NiBBi (010) surface in Pc by ML-r²SCAN+rVV10 => E$_{surf}$ 0.45 J/m^2
PtMnCr2O6 in R3, at 300 K by ML-r²SCAN+U => lattice thermal conductivity κ$_{pure}$ of isotopically pure material 25.7 W m-1 K-1